Estimates for ideal, clean interfaces

Formula	Method	Interfacial work of separation [J/m²]
TaAs(001) [I4_1md]/Ti6Ge5(110) [Ibam]	ML-predicted r²SCAN+rVV10	3.56